| Compound | Symmetry | System | Theory | Remark | Electron affinity χ [eV] |
|---|---|---|---|---|---|
| orthorhombic AlTmSr2Se5(010) surface | Cmc21, no. 36 | from the bulk band edges | ML-hybrid DFT (HSE06) | 4f levels left out | 4.14 |
| cubic GaZnAlO4(100) surface | Fd-3m, no. 227 | from the bulk band edges | ML-hybrid DFT (HSE06) | - | 2.41 |
| tetragonal ThSi2B2O9(001) surface | I4/mcm, no. 140 | from the bulk band edges | ML-DFT (r2SCAN) | - | 2.55 |
| RbCuS4 | P212121 | (001) surface, from the bulk band edges | ML-r2SCAN+rVV10 | - | 2.18 |
| Th3CuSnS7 | P63 | (11-20) surface, from the bulk band edges | ML-hybrid DFT (HSE06) | - | 2.86 |
| YGaN2 | I-42d | (110) surface, from the bulk band edges | ML-hybrid DFT (HSE06) | - | 1.11 |
| cubic CaS(110) surface | Fm-3m, no. 225 | from the bulk band edges | ML-hybrid DFT (HSE06) | - | 2.04 |
| tetragonal B2CS(110) surface | I-42d, no. 122 | from the bulk band edges | ML-DFT (r2SCAN) | - | 3.68 |
| Ba2MgB6O12 | R-3 | (10-11) surface, from the bulk band edges | ML-DFT (r2SCAN) | - | 0.94 |
| SrZnAl2S5 | C222 | (131) surface, from the bulk band edges | ML-r2SCAN+rVV10 | - | 3.04 |
| monoclinic MgCa21Sr2O24(010) surface | Cm, no. 8 | from the bulk band edges | ML-hybrid DFT (HSE06) | - | -0.44 |
| monoclinic Cs2KRhC6N6(010) surface | P21/c, no. 14 | from the bulk band edges | ML-hybrid DFT (HSE06) | - | 1.58 |
| trigonal Zn2SrN2(0001) surface | P-3m1, no. 164 | from the bulk band edges | ML-hybrid DFT (HSE06) | - | 2.75 |
| trigonal InF3(10-10) surface | P-3c1, no. 165 | from the bulk band edges | ML-hybrid DFT (HSE06) | - | 5.66 |
| Pb2TaO2(SeO3)2Cl | P21 | (10-2) surface, from the bulk band edges | ML-hybrid DFT (HSE06) | - | 3.33 |
| orthorhombic TiCaO3(100) surface | Pnma, no. 62 | from the bulk band edges | ML-DFT (r2SCAN) | - | 4.06 |